Estimates only: a machine-learned model predicted what each named method would give, and no value below is a calculation or measurement. Some random noise has been added.

This section concerns a film of W(110) on Nb2C(0001) (anti-CdI2 structure) with Cl at a coverage of 0.75 ML at the interface (remark: not checked against measurements), whose separation energy per unit area (after relaxation, impurity kept on the side that minimizes the energy) in estimated r2SCAN is 0.2 J/m².
Entry for Al(111) in contact with CrB-type VB(101) across an interface containing 2.2e14 Al atoms per square centimetre (remark: not checked against measurements): estimated r2SCAN relaxed work of separation (impurity left on the energetically preferred surface) = 2.60 J/m2.
For Pd(001) bonded to Y2O3(110) (bixbyite structure) with an amount of O equivalent to 0.20 ML in between (remark: this method failed a lab check: a work of adhesion's change between two substrates), we find the estimated r2SCAN+rVV10 work of separation after relaxation to be 1.7 J/m2.
Applied to an overlayer of Mo(110) on CaO(110) (rock salt structure) with 6.2e14 Cr atoms per square centimetre at the buried interface (remark: not checked against measurements), estimated r2SCAN gives the work of adhesion (energy per area to part the interface into relaxed surfaces, leaving the impurity where the energy is lower) as 2.5 J/m2.
For the Tl(0001)/Mo2C(110) (ζ-Fe2N structure) interface with Cr at a coverage of 1.55 ML (remark: not checked against measurements), estimated r2SCAN gives the work of adhesion (energy per area to part the interface into relaxed surfaces, leaving the impurity where the energy is lower) as about 1.85 J/m².
In this work, the relaxed work of separation (cost per unit area of detaching the film, with the impurity on the more favourable face) for Ag(111) deposited over 11.5 atoms/nm² of Cl on W5Si3-type Mo5Si3(101) (remark: not checked against measurements) at the estimated r2SCAN level is about 0.7 J/m².
The value we adopt for the estimated r2SCAN work of separation after relaxation of an interface holding 7.4e14 atoms/cm² of Cl between Ru(0001) and MoO2(010) (tugarinovite structure) (remark: not checked against measurements) is 0.0 J/m2.
The estimated r2SCAN+rVV10 work of separation after relaxation for K2NiF4-type Sr2TiO4(001) coated with Ag(111), with an amount of C equivalent to 2/3 ML at the boundary (remark: this method failed a lab check: a work of adhesion's change between two substrates) is about 1.2 J/m2.
Our estimated r2SCAN estimate of the film-substrate work of separation (including relaxation, with the impurity remaining on the surface where it is more stable) for an interface holding H at 2.1 atoms per nm² between Bi(0001) and MnP-type NiSi(210) (remark: not checked against measurements) is about 0.6 J/m².
For the relaxed work of adhesion of Sn(100) in contact with AlF3(01-12) (rhombohedral trifluoride structure) across an interface containing a sheet density of 4.2e14 H atoms per cm² (remark: not checked against measurements), estimated r2SCAN yields about 0.1 J/m².
The interfacial work of separation (both surfaces relaxed, impurity retained by the one that binds it more strongly) for a layer of Sb(0001) on a substrate of wurtzite-type AlN(11-20) with O at an areal density of 7.5 nm^-2 sandwiched between them (remark: not checked against measurements), according to estimated r2SCAN, is 0.58 J/m2.
Based on estimated r2SCAN, the relaxed adhesion energy (work per area to split the interface, minimized over which surface keeps the impurity) for Be(0001) on Nb-ended aluminium diboride-type NbB2(0001) with an amount of H equivalent to 0.38 ML between them (remark: not checked against measurements) is estimated at 2.39 J/m2.
Modelling an overlayer of Pb(111) on B-ended TaB2(0001) (aluminium diboride structure) with N at a dose of 5.4e14 cm^-2 at the buried interface (remark: not checked against measurements) with estimated r2SCAN, one finds that the interfacial work of separation is 0.71 J/m2.
In the case of the W(110)/HfN(110) (rock salt structure) stack with N at an areal density of 8.1 nm^-2 between the layers (remark: this method has passed no lab check, and failed one on pairs that react), the relaxed separation work (lower of the values for leaving the impurity on the film or on the substrate) from estimated r2SCAN+rVV10 is about 3.81 J/m2.
